Compound  Space group  Case  Method  Result
Pb2SnO3  Imm2  -  ML-r²SCAN+rVV10  hole effective mass 0.64 m_0
O-terminated diamond(001)/HfNi2Si2 interface  -  -  ML-r2SCAN  interface energy -3.20 J/m^2
NiPd6Au2  Fmmm  (012) surface plane  ML-r2SCAN  surface formation energy 1.46 J/m^2
HgI2  Ibam  absolute temperature 300 K  ML-r²SCAN+rVV10  k_L (no isotope scattering) 0.323 W/(m K)